Crystal	Symmetry	Theory	Debye temperature T_D [K]
Bi2GaSm	P6/mmm, No. 191	ML-r2SCAN+rVV10	212